Surrogate-model predictions

formula, theory, remark, ideal work of separation [J m⁻²]
tetragonal Cu2CdGeSe4 (001) on cubic MgS (100), surrogate r²SCAN+rVV10, -, 0.4
Os(0001) on Sr2TiO4(001) (K2NiF4 structure), surrogate r²SCAN+rVV10, this method failed a lab check: a work of adhesion's change between two substrates, 0.8
monoclinic Hf2Te (001) on cubic LaZn (110), surrogate r²SCAN+rVV10, -, 1.4
Pm-3m NiAl(110) on Fm-3m BaF2(110), surrogate r²SCAN+rVV10, this method failed a lab check: work of separation, 0.5
rock salt-type VC (110) covered by Ag (001), surrogate r²SCAN+rVV10, "this method has passed no lab check, and failed one on pairs that react", 2.5
zircon-type YVO4 (100) covered by Sr (001), surrogate r²SCAN+rVV10, this method failed a lab check: a work of adhesion's change between two substrates, 1.1
Pm-3m ScPd3(111) on P-3m1 MgO2H2(0001), surrogate r²SCAN+rVV10, this method failed a lab check: work of separation, 1
R-3m La2GeI2(0001) on P-3m1 AgScSe2(0001), surrogate r²SCAN+rVV10, -, 0.5
Heusler Co2FeGa (100) on cubic InSb (100), surrogate r²SCAN+rVV10, this method failed a lab check: work of separation, 2.3
413 MAX phase AlTi4N3 (0001) on orthorhombic YGe (001), surrogate r²SCAN+rVV10, -, 2.8
L10 NbIr (110) on rhombohedral CaGa2As2 (10-14), surrogate r²SCAN+rVV10, this method failed a lab check: work of separation, 2.3
Ta(110) on Ti-ended Ti3SiC2(0001) (312 MAX structure), surrogate r²SCAN+rVV10, "this method has passed no lab check, and failed one on pairs that react", 4.7